{"formula": "MgO", "case": "substitutional Al impurity at the Mg site", "xc": "ML-DD-RSH-CAM", "remark": "further charges may be stable", "(0/+1) defect level above the top of the valence band [eV]": 8.22}
{"formula": "Mg2InSbN4", "sg": "Pmn2_1", "case": "substitutional Sn impurity at the In site", "xc": "ML-r2SCAN with HSE06 band edges", "remark": "further charges may be stable", "(0/+1) defect level above the top of the valence band [eV]": 2.22}
{"formula": "HfAuAl", "sg": "F-43m", "case": "Al vacancy", "xc": "ML-DD-RSH-CAM", "remark": "further charges may be stable", "(0/+1) defect level above the top of the valence band [eV]": 0.39}
{"formula": "LuTaO4", "sg": "I4_1/a", "case": "O vacancy", "xc": "ML-DD-RSH-CAM", "remark": "further charges may be stable", "(0/+1) defect level above the top of the valence band [eV]": 5.00}
{"formula": "HgCdS2", "sg": "Pmn2_1", "case": "substitutional Y impurity at the Cd site", "xc": "ML-HSE06", "remark": "further charges may be stable", "(0/+1) defect level above the top of the valence band [eV]": 1.21}
{"formula": "CsKI2", "sg": "R-3m", "case": "substitutional Se impurity at the I site", "xc": "ML-HSE06", "remark": "further charges may be stable", "(0/+1) defect level above the top of the valence band [eV]": 1.22}
{"formula": "MoO3", "sg": "P2_1/m", "case": "H in an interstitial position", "xc": "ML-r2SCAN+rVV10 with HSE06 band edges", "remark": "further charges may be stable", "(0/+1) defect level above the top of the valence band [eV]": 2.45}
{"formula": "Mg2TeSe", "sg": "I-42d", "case": "substitutional Mn impurity at the Mg site", "xc": "ML-r2SCAN+rVV10 with HSE06 band edges", "remark": "further charges may be stable", "(0/+1) defect level above the top of the valence band [eV]": 0.20}
{"formula": "LuZnBe(PO4)F4", "sg": "P1", "case": "substitutional Te impurity at the P site", "xc": "ML-HSE06", "remark": "further charges may be stable", "(0/+1) defect level above the top of the valence band [eV]": 3.94}
{"formula": "KTlO2", "sg": "R-3m", "case": "Na on K's site", "xc": "ML-HSE06", "remark": "further charges may be stable", "(0/+1) defect level above the top of the valence band [eV]": 0.33}
{"formula": "Sr7Si(BO3)6", "sg": "R-3", "case": "O vacancy", "xc": "ML-r2SCAN with HSE06 band edges", "remark": "further charges may be stable", "(0/+1) defect level above the top of the valence band [eV]": 3.50}
{"formula": "GdNbSe3O", "sg": "P2_1", "case": "substitutional W impurity at the Nb site", "xc": "ML-DD-RSH-CAM", "remark": "further charges may be stable", "(0/+1) defect level above the top of the valence band [eV]": 1.11}
{"formula": "SrGaTaO5", "sg": "C2/c", "case": "substitutional W impurity at the Ta site", "xc": "ML-r2SCAN with HSE06 band edges", "remark": "further charges may be stable", "(0/+1) defect level above the top of the valence band [eV]": 3.85}
{"formula": "SrScAgSe2S", "sg": "Cmcm", "case": "Sc vacancy", "xc": "ML-r2SCAN+rVV10 with HSE06 band edges", "remark": "further charges may be stable", "(0/+1) defect level above the top of the valence band [eV]": 0.26}
{"formula": "Cu2ZnGeSe2S2", "sg": "Pmn21", "case": "Al on Ge's site", "xc": "ML-HSE06", "remark": "further charges may be stable", "(0/+1) defect level above the top of the valence band [eV]": 0.01}
{"formula": "Cu2ZnSiTeS3", "sg": "Cm", "case": "Mg on Cu's site", "xc": "ML-r2SCAN with HSE06 band edges", "remark": "further charges may be stable", "(0/+1) defect level above the top of the valence band [eV]": 1.76}